According to ML-r2SCAN+rVV10 with HSE06 band edges, monolayer TiS<sub>3</sub>/IrO<sub>2</sub>(110) (remark: this method failed a lab check) has an n-type Schottky barrier height of 0.1 eV.
According to ML-r2SCAN+rVV10 with HSE06 band edges, monolayer MoSSe (S side down)/TaN(110) (remark: this method failed a lab check) has an n-type Schottky barrier height of 0.5 eV.
According to ML-r2SCAN+rVV10 with HSE06 band edges, monolayer PtS<sub>2</sub>/Ti<sub>2</sub>CCl<sub>2</sub> (remark: this method failed a lab check) has an n-type Schottky barrier height of 0.5 eV.
According to ML-r2SCAN+rVV10 with HSE06 band edges, monolayer ZrSe<sub>2</sub>/RuO<sub>2</sub>(110) (remark: this method failed a lab check) has an n-type Schottky barrier height of 0.6 eV.
According to ML-r2SCAN+rVV10 with HSE06 band edges, monolayer GaTe/ZrC(100) (remark: this method failed a lab check) has an n-type Schottky barrier height of 0.5 eV.
At the ML-r2SCAN+rVV10 with HSE06 band edges level, monolayer MoSe2 on RhTe2 (remark: this method failed a lab check) shows an n-type Schottky barrier height of 1.0 eV.
According to ML-r2SCAN+rVV10 with HSE06 band edges, monolayer MoSSe (Se side down) on Mo(100) (remark: this method failed a lab check) has an n-type Schottky barrier height of 0.8 eV.
According to ML-r2SCAN+rVV10 with HSE06 band edges, monolayer MoSSe (S side down) on NbSe2 (remark: this method failed a lab check) has an n-type Schottky barrier height of 1.2 eV.
According to ML-r2SCAN+rVV10 with HSE06 band edges, monolayer PtSe<sub>2</sub>/Y(0001) (remark: this method failed a lab check) has an n-type Schottky barrier height of 1.2 eV.
At the ML-r2SCAN+rVV10 with HSE06 band edges level, monolayer phosphorene on ZrSiS (remark: this method failed a lab check) shows an n-type Schottky barrier height of 0.8 eV.
According to ML-r2SCAN+rVV10 with HSE06 band edges, monolayer PtSe<sub>2</sub>/Cd(10-10) (remark: this method failed a lab check) has an n-type Schottky barrier height of 0.7 eV.
At the ML-r2SCAN+rVV10 with HSE06 band edges level, monolayer SnO/Sb(01-12) (remark: this method failed a lab check) shows an n-type Schottky barrier height of 1.9 eV.
At the ML-r2SCAN+rVV10 with HSE06 band edges level, monolayer ZrSe2 on Os(0001) (remark: this method failed a lab check) shows an n-type Schottky barrier height of 0.4 eV.
At the ML-r2SCAN+rVV10 with HSE06 band edges level, monolayer SnS/RhTe<sub>2</sub> (remark: this method failed a lab check) shows an n-type Schottky barrier height of 1.5 eV.
At the ML-r2SCAN+rVV10 with HSE06 band edges level, monolayer ZrS<sub>2</sub>/Ir(111) (remark: this method failed a lab check) shows an n-type Schottky barrier height of 0.7 eV.
At the ML-r2SCAN+rVV10 with HSE06 band edges level, monolayer PdSe2 on VS2 (remark: this method failed a lab check) shows an n-type Schottky barrier height of 1.6 eV.